# Values estimated by a neural network for materials that may not exist (not calculations)

With ML-r2SCAN+rVV10, we obtain for ordered TlTe0.75Se0.25 in I4/mcm, #140 an enthalpy of formation of -0.28 eV per atom.